Estimates for ideal, clean interfaces

ML-r2SCAN+rVV10 run on P-3m1 Nd2O2Se(0001) on P-3m1 CaMg2Bi2(0001) finished: work of separation = 0.9 J/m²
ML-r2SCAN+rVV10 run on Cmcm YSi(010) on F-43m SiGe(110) (remark: this method failed a lab check: work of separation) finished: work of separation = 2.1 J/m²
ML-r2SCAN+rVV10 run on V₃Si(110) [Pm3̄n] deposited on Ca₃BiN(110) [Pm3̄m] (remark: this method failed a lab check: work of separation) finished: work of separation = 2.6 J/m²
ML-r2SCAN+rVV10 run on Mo₂B(001) [I4/mcm] deposited on Ta₂Ni(211) [I4/mcm] finished: work of separation = 5.5 J/m²